These calculated values have been blurred a little, so none is exact.

Checked the approximate r²SCAN segregation energy (from the interior of Si) for Sn replacing Ge or Si at the interface between Si₀.₇₅Ge₀.₂₅ and the Si(001) substrate (1.69×10¹⁴ per cm²) (remark: the alloy is an ordered stand-in) and got about 0.0 eV.
Estimated segregation energy (from the interior of Si0.5Ge0.5) for Sb in place of Ge or Si at the interface of Si0.5Ge0.5 on Ge(001) (0.78×10¹⁴ per cm²) (remark: the alloy is an ordered stand-in) (approximate r²SCAN): about 0.1 eV.
The approximate r²SCAN number for the segregation energy (from the interior of Ge) of the Si₀.₅Ge₀.₅/Ge(001) heterojunction with an interfacial Ge or Si atom replaced by Ga (1.55×10¹⁴ per cm²) (remark: the alloy is an ordered stand-in) is 0.1 eV.
The approximate r²SCAN number for the segregation energy (from the interior of GaSb) of the Bi-on-Sb substitutional defect at the interface of InAs on (001)-oriented GaSb (1.33×10¹⁴ per cm²) is about -0.02 eV.
Modelling the Cu interstitial at the interface between GaAs and the Ge(001) substrate (1.55×10¹⁴ per cm²) (remark: another sort of site lies lower) with approximate r²SCAN, one finds that the segregation energy (from the interior of Ge) is -0.21 eV.
Using approximate HSE, we find that the segregation energy (from the interior of GaAs) for the Bi-on-As substitutional defect at the interface of In₀.₂₅Ga₀.₇₅As on (001)-oriented GaAs (1.56×10¹⁴ per cm²) is about 0.01 eV.
Within the approximate r²SCAN approximation, the segregation energy (from the interior of Si0.5Ge0.5) for the Si₀.₅Ge₀.₅/Ge(001) heterojunction with an interfacial Ge or Si atom replaced by Mg (0.78×10¹⁴ per cm²) (remark: the alloy is an ordered stand-in) takes the value about -0.42 eV.
Q: What is the approximate HSE segregation energy (from the interior of Al0.5Ga0.5As) for H as an interstitial at the interface of Al0.5Ga0.5As on GaAs(001) (1.56×10¹⁴ per cm²)? A: about 0.0 eV.
For the Sb-on-N substitutional defect at the interface of AlN on (0001)-oriented GaN (0.71×10¹⁴ per cm²), the segregation energy (from the interior of AlN) at the approximate r²SCAN level of theory is about -1.8 eV.
This section concerns Cd_Ga or Cd_In at the In₀.₅Ga₀.₅As/InP(001) interface (1.43×10¹⁴ per cm²), whose segregation energy (from the interior of InP) in approximate r²SCAN is about -0.24 eV.
The approximate r²SCAN result for the segregation energy (from the interior of Si0.5Ge0.5) of Pb in place of Ge or Si at the interface of Si0.5Ge0.5 on Ge(001) (0.78×10¹⁴ per cm²) (remark: the alloy is an ordered stand-in) is about 0.00 eV.
The approximate r²SCAN data give the segregation energy (from the interior of In0.5Ga0.5As) for N in place of As at the interface of In0.5Al0.5As on In0.5Ga0.5As(001) (0.72×10¹⁴ per cm²) as -0.62 eV.
The table lists the approximate r²SCAN segregation energy (from the interior of Ge) for Te in place of Ge or Si at the interface of Si0.5Ge0.5 on Ge(001) (0.78×10¹⁴ per cm²) (remark: the alloy is an ordered stand-in) as -0.16 eV.
